ML-DFT (r2SCAN) gives SiVY(101) [P4/nmm] an isotropic surface stress f (tensile positive) of 0.96 N/m.
ML-DFT (r2SCAN) gives monoclinic double perovskite GdO₆Sr₂Ta an estimated slope of the minimum direct gap vs. ln(V/V0) of -1.23 eV.
ML-r2SCAN shifted to the HSE06 gap predicts that K₂Li₂Se₄Zr [C2/m] has a direct optical absorption coefficient α at λ = 589 nm of 4.2 per μm.
ML-DFT (r2SCAN) predicts that Pt₃RhTe₆ [R3] has an imaginary part of the interband dielectric function at 5 eV of 6.40.